1. CoIr2Pt2 in I4/mmm: ML-r²SCAN formation enthalpy -0.01 eV per atom
2. amorphous Si0.8Ta0.2O1.8N0.2/4H-SiC: ML-r²SCAN with hybrid band edges (remark: a learned potential made the glass; this method failed a lab check) CBO (Si0.8Ta0.2O1.8N0.2 relative to 4H-SiC) 1.73 eV
3. BN2Sc in Pnma, (100) facet: ML-r²SCAN surface energy γ 1.35 J/m^2
4. As3ScSrZr in P-6m2: ML-r²SCAN B_0 77 GPa
5. YCo4Sn2Ge4 in I-42m, (110) surface: ML-r²SCAN surface energy γ 1.22 J/m^2
6. In2Na3Pd in Pm: ML-r²SCAN ω_p 4.05 eV
7. In(001) [I4/mmm]/LaYO3(001) [Pnma]: ML-r²SCAN+rVV10 (remark: this method failed a lab check) W_sep 0.85 J/m^2
8. BaLu2O5Pd in P4/mbm: ML-r²SCAN (remark: without LO-TO splitting) ω_max(Γ) 718 cm⁻¹
9. SnC2NH8I2Br in P1: ML-r²SCAN (remark: without LO-TO splitting) ω_max(Γ) 3442 cm⁻¹
10. AuPtSe4 in C2/m: ML-r²SCAN+rVV10 B_0 57 GPa
11. Hf3O8Sn in P2, Sb_{Sn}: ML-r²SCAN with HSE06 band edges (remark: further charges may be stable) acceptor level (0/1−) above E_v 4.21 eV
12. Pmmn TaNi3(100) on Pnma PbCl2(001): ML-r²SCAN+rVV10 with HSE06 band edges (remark: this method failed a lab check) n-type Schottky barrier height 0.99 eV
13. Mg2VN3 in P21/c, (110) surface: ML-r²SCAN ionisation energy 4.34 eV
14. crystalline Hf3RuC4 gate electrode on amorphous HfO2, with 2 O/nm² at the interface: ML-r²SCAN (remark: a learned potential made the glass; this method failed a lab check) WF_eff 4.45 eV
15. glassy aluminum yttrium zirconium boron oxynitride (Y/(Al+Y+Zr+B) = 0.28, Zr/(Al+Y+Zr+B) = 0.16, B/(Al+Y+Zr+B) = 0.05, N/(N+O) = 0.28): ML-r²SCAN+rVV10 (remark: a learned potential made the glass) mass per unit volume 4.16 g/cm³
16. AgGa3Zr3 in C2/m: ML-r²SCAN B_0 121 GPa
17. ScWO2Br4 in C2/m: ML-r²SCAN+U+rVV10 estimated VBM–CBM gap 1.69 eV
18. interface between Mg5Ga2 and ZnO(0001): ML-r²SCAN interfacial energy σ -4.08 J/m^2
19. glassy Al0.54Si0.27Zr0.19O1.73: ML-r²SCAN+rVV10 (remark: a learned potential made the glass) ΔE_f -3.21 eV per atom
20. PdCu3 on c-BN(001): ML-r²SCAN interfacial energy σ 4.68 J/m^2
21. LiLuS3Sr in P-1, evaluated at temperature T = 300 K: ML-r²SCAN+rVV10 k_L (no isotope scattering) 3.3 W/m·K
22. N2OSnZn2 in I-4m2: ML-r²SCAN modulus of rigidity 56 GPa
23. Bi2Hg3O6 in R-3c: ML-r²SCAN effective mass (holes) 2.30 m₀
24. Cu2O9Sr3Ti in P-43n: ML-r²SCAN+U ω_p 2.55 eV
25. CaO2H2(0001) [P-3m1] grown on InGaAs2(100) [P-4m2] [zincblende (110)]: ML-r²SCAN+rVV10 with HSE06 band edges hole barrier from CaO2H2 into InGaAs2 -1.56 eV
26. glassy silicon strontium tantalum aluminum oxynitride (Sr/(Si+Sr+Ta+Al) = 0.28, Ta/(Si+Sr+Ta+Al) = 0.23, Al/(Si+Sr+Ta+Al) = 0.12, N/(N+O) = 0.4): ML-HSE (remark: a learned potential made the glass) estimated gap with tail states 3.70 eV
27. SrNiPdGe2 in I-4m2: ML-r²SCAN estimated VBM–CBM gap 0.00 eV
28. P63/mmc Os(10-10) on Fm-3m MgS(100): ML-r²SCAN+rVV10 with HSE06 band edges (remark: this method failed a lab check) n-type Schottky barrier height 1.07 eV
29. MnOSSr in Cmc2_1: ML-r²SCAN (remark: without LO-TO splitting) ω_max(Γ) 559 cm⁻¹
30. ZnAl2Se4(100) [I-4]/Li2O(111) [Fm-3m]: ML-r²SCAN+rVV10 (remark: this method failed a lab check) W_sep 0.16 J/m^2
31. Bi4Li2Mg2Sr3 in P-3m1: ML-r²SCAN+rVV10 formation enthalpy -0.88 eV per atom
32. Rb18La2ZrNiSn6S27 in C2/m: ML-r²SCAN+rVV10 formation enthalpy -1.33 eV per atom